Approximate values: calculated results with some random noise added.

In this work, the electron barrier from the first layer into the second for the InSb–In0.5Al0.125Ga0.375Sb heterointerface (substrate: In0.875Ga0.125Sb(001)) at the approximate HSE06 + spin-orbit coupling level is -0.1 eV.
The table lists the approximate dielectric-dependent hybrid + spin-orbit coupling electron barrier from the first layer into the second for LaInO3/Ba0.5Sr0.5ZrO3 on LaInO3(001) (remark: this method failed a lab check: barrier for electrons) as 0.26 eV.
As for the AlAs1−xSbx (x = 0.9375)–GaSb heterointerface (substrate: GaSb(110)), the electron barrier from the first layer into the second with approximate HSE06 + spin-orbit coupling comes out at -0.19 eV.
For a system consisting of the In0.125Al0.875As0.125P0.875–InxAl1−xP (x = 0.5) heterointerface (substrate: GaAs(001)), the approximate HSE06 + spin-orbit coupling electron barrier from the first layer into the second is 0.5 eV.
Entry for the GaN–AlxGa1−xN (x = 0.4375) heterointerface (substrate: GaN(0001)): approximate HSE06 + spin-orbit coupling electron barrier from the first layer into the second = about 0.69 eV.
Note that the approximate HSE06 + spin-orbit coupling electron barrier from the first layer into the second for CdTe/Hg0.625Mg0.375Te on CdTe(001) is about -0.37 eV.
